Machine-learning estimates, not calculations

compound	space group	case	functional	remark	result
SiC	F-43m	S migration by the vacancy mechanism, 3C, on Si's site, paired with a vacancy of Si, charge -2	estimated r2SCAN	-	activation energy for migration 4.45 eV
bixbyite In2O3	-	first-neighbour pair formed by the Fe_i defect and Ti substituting for In	ML-predicted HSE06	-	E_B (neutral) 0.15 eV
α-Al2O3	R-3c	Se at a site normally held by O paired with Li occupying one Al site at nearest-neighbour distance	surrogate HSE06	-	energy released by the reaction Li_Al(+1) + Se_O(+3) → Li_Al–Se_O(+4) 4.4 eV
beta-Ga2O3	-	complex of the gallium vacancy and an oxygen interstitial	ML-estimated HSE06	-	binding energy (positive if they attract) (between neutral defects) 2.35 eV
polar orthorhombic HfO2	-	Si on the Hf site paired with a W_Hf substitution	surrogate HSE06	shallow levels aren't counted	+3/+2 level relative to the VBM 0.58 eV
zinc-blende GaAs	-	F occupying one As site immediately neighbouring one Be atom in place of a host Ga atom	ML-estimated HSE06	-	complex binding energy with E_F at the conduction band's bottom 0.41 eV
alpha-quartz SiO2	P3221	complex of the C interstitial and the K_i defect at nearest-neighbour separation	estimated HSE06	shallow levels aren't counted	location of ε(+1/0) above the valence band edge 4.17 eV
m-ZrO2	-	interstitial O immediately neighbouring a single Cu atom replacing Zr	ML-estimated HSE06	shallow levels aren't counted	-2/-4 charge-state transition energy above the VBM 2.89 eV
diamond cubic Si	Fd-3m	nearest-neighbor pair of a Be atom at an interstitial site and a Te_Si substitution	ML-predicted HSE06	shallow levels aren't counted	E(+1/0) − E_VBM 0.97 eV
2H-AlN	-	C_Al-Ca_Al pair	ML-estimated HSE06	shallow levels aren't counted	(0/-1) level measured from the valence band maximum 4.47 eV
zinc-blende InP	-	Ba on the In site next to Sn on the In site	estimated HSE06	-	fixed-charge binding energy for Ba_In(0) + Sn_In(+1) → Ba_In–Sn_In(+1) 0.21 eV